Properties predicted by machine learning for materials that may not exist.

ML-r2SCAN run on KBa2NbO5 (Immm, No. 71) finished: mean electron effective mass = 1.2 m_e
ML-r2SCAN run on Pt4La3Se5 (P2/m) finished: shear modulus = 27 GPa
ML-r2SCAN run on W3Pd on amorphous HfO2 with 4.5 O/nm² between them (remark: a learned potential made the glass; this method failed a lab check) finished: effective work function = 4.5 eV
ML-r2SCAN run on Ni2Cu5Ga (Pbam, No. 55), (201)-oriented surface finished: surface energy = 1.7 J/m2
ML-r2SCAN run on KBa8 (I4/mmm, No. 139), (301)-oriented surface finished: work function = 2.4 eV
an ML model of a dielectric-dependent hybrid with spin–orbit coupling run on LaSc0.75Y0.25O3/LaGaO3 heterojunction on a (001) PbSnO3 substrate (remark: this method failed a lab check) finished: hole barrier from the first layer into the second = -0.1 eV
ML-r2SCAN run on La6CoPd4Ru (Pm) finished: predicted band gap = 0.0 eV
ML-r2SCAN+U and HSE06 run on BaAg2NiF6 (P21/c) finished: static dielectric constant = 10
ML-HSE06 run on BaGeTeO6 (P312), N on O's site (remark: further charges may be stable) finished: transition level above valence band (+1/0) = 1.4 eV
ML-HSE06 run on Ca2NF (calcium nitride fluoride) (I41/amd, No. 141), nitrogen self-interstitial (N_{i}) (remark: further charges may be stable) finished: transition level above valence band (+1/0) = 1.3 eV
ML-r2SCAN+rVV10 run on Ti-terminated 312 MAX-structured Ti3AlC2(0001)–Sc(0001) interface (remark: this method failed a lab check) finished: work of separation = 3.4 J/m²
ML-HSE06 with spin-orbit coupling where it matters, over all directions run on ordered Ba0.125Ca0.875Sb2O6 (Cmm2, No. 35) finished: mean electron effective mass = 0.4 m_e
ML-r2SCAN with HSE06 band edges run on MgY/Ge(110) stack (remark: this method failed a lab check) finished: electron barrier = 0.6 eV
ML-r2SCAN run on Y4SiSe3 (I4/mmm), (001) surface finished: work function = 2.8 eV
ML-r2SCAN+rVV10 with HSE06 band edges run on Sc2CF2 (P-3m1, No. 164), boron-on-carbon substitution (BC), growth conditions most conducive to defect formation (remark: further charges may be stable) finished: formation energy with Fermi level in mid gap = 1.5 eV
ML-r2SCAN+U run on Cr3V5O12 (P-3m1, No. 164) finished: hole mass = 6 m_e